Learned estimates of DFT results for real and hypothetical materials:

YLa2Sb3 (I4/mmm, tetragonal) was studied in ML-r2SCAN+rVV10, where its universal anisotropy index (5G_V/GR + KV/KR − 6) equals 1.41.

Within ML-r2SCAN, Ca2OZn (R-3m, rhombohedral) is found to have a universal anisotropy index (5G_V/GR + KV/KR − 6) of 2.15.

Ta2CrNi2 (P1) was studied in ML-r2SCAN, where its universal anisotropy index (5G_V/GR + KV/KR − 6) equals 0.79.

Cd2TiO3(TeO3) (Fddd, orthorhombic) was studied in ML-r2SCAN, where its universal anisotropy index (5G_V/GR + KV/KR − 6) equals 0.87.

Within ML-r2SCAN, La2Sr6Ni (Fm-3m) is found to have a universal anisotropy index (5G_V/GR + KV/KR − 6) of 0.97.

Within ML-r2SCAN+U, Rh3V(PO4)4 (Cmm2, orthorhombic) is found to have a universal anisotropy index (5G_V/GR + KV/KR − 6) of 0.88.

Within ML-r2SCAN, EuPdAl4 (Cmcm, orthorhombic) is found to have a universal anisotropy index (5G_V/GR + KV/KR − 6) of 0.32.

Mn2CuNb3 (P4/mmm) was studied in ML-r2SCAN, where its universal anisotropy index (5G_V/GR + KV/KR − 6) equals 0.74.

Within ML-r2SCAN, BaSiGa9 (P63/mmc, hexagonal) is found to have a universal anisotropy index (5G_V/GR + KV/KR − 6) of 1.78.

LaMg9Zn3 (C2/m, monoclinic) was studied in ML-r2SCAN, where its universal anisotropy index (5G_V/GR + KV/KR − 6) equals 0.153.

La4Co3C5 (C2/m) was studied in ML-r2SCAN, where its universal anisotropy index (5G_V/GR + KV/KR − 6) equals 2.62.

Within ML-r2SCAN, CaAlGe3 (P4/nmm, tetragonal) is found to have a universal anisotropy index (5G_V/GR + KV/KR − 6) of 2.70.

Within ML-r2SCAN+rVV10, Np3S4 (R-3m, rhombohedral) is found to have a universal anisotropy index (5G_V/GR + KV/KR − 6) of 1.22.

Zr2Mn2Nb3Se4S6 (P-1, triclinic) was studied in ML-r2SCAN, where its universal anisotropy index (5G_V/GR + KV/KR − 6) equals 0.78.

KCu2Se2 (I4/mmm, tetragonal) was studied in ML-r2SCAN, where its universal anisotropy index (5G_V/GR + KV/KR − 6) equals 0.79.

C10H11ClO2 (P-1, triclinic) was studied in ML-r2SCAN+rVV10, where its universal anisotropy index (5G_V/GR + KV/KR − 6) equals 3.7.

Zr2Mo3Mg (R-3m, rhombohedral) was studied in ML-r2SCAN, where its universal anisotropy index (5G_V/GR + KV/KR − 6) equals 0.285.

Cs2TlWF6 (Fm-3m) was studied in ML-r2SCAN+U, where its universal anisotropy index (5G_V/GR + KV/KR − 6) equals 3.3.

Within ML-r2SCAN+rVV10, BiAsTe3 (R3m, rhombohedral) is found to have a universal anisotropy index (5G_V/GR + KV/KR − 6) of 1.63.

Li2Ni5MnO8 (P42/mmc, tetragonal) was studied in ML-r2SCAN+U, where its universal anisotropy index (5G_V/GR + KV/KR − 6) equals 0.101.

Sc6P2TeGa3 (C2/m, monoclinic) was studied in ML-r2SCAN, where its universal anisotropy index (5G_V/GR + KV/KR − 6) equals 1.21.

Within ML-r2SCAN+rVV10, PtSi2As4 (R-3, rhombohedral) is found to have a universal anisotropy index (5G_V/GR + KV/KR − 6) of 0.60.

AgYGa (F-43m, cubic) was studied in ML-r2SCAN, where its universal anisotropy index (5G_V/GR + KV/KR − 6) equals 0.70.

Within ML-r2SCAN+rVV10, CsTiGa3S8 (P21, monoclinic) is found to have a universal anisotropy index (5G_V/GR + KV/KR − 6) of 1.45.